Surrogate-model predictions

hexagonal GaN, nearest-neighbour pair of Be on the Ga sublattice and an interstitial N atom / estimated HSE06 (remark: shallow levels aren't counted) / transition level above valence band (0/-1) 2.65 eV
rutile GeO2, beryllium in place of one germanium atom paired with magnesium on the germanium site / surrogate HSE06 (remark: shallow levels aren't counted) / position of the +1/0 level above the VBM 0.14 eV
monoclinic HfO2, extra Hf atom between lattice sites and Si at a site normally held by Hf side by side / ML-HSE06 (remark: shallow levels aren't counted) / +1/0 thermodynamic level (from VBM) 4.38 eV
β-Ga2O3, Mo on Ga's site next to O on Ga's site / ML-predicted HSE06 (remark: shallow levels aren't counted) / position of the +1/0 level above the VBM 2.5 eV
α-Al2O3, nearest-neighbor pair of Sr on the Al site and In at an Al site / estimated HSE06 (remark: shallow levels aren't counted) / location of ε(0/-1) above the valence band edge 1.25 eV
4H-SiC, Se on the Si site beside B on the Si site / ML-HSE06 (remark: shallow levels aren't counted) / transition level for 0/-1 relative to the VBM 2.6 eV
α-quartz SiO2, Zn substituting for Si and a single K interstitial on neighbouring sites / ML-HSE06 (remark: shallow levels aren't counted) / +1/0 level, VBM-referenced 1.08 eV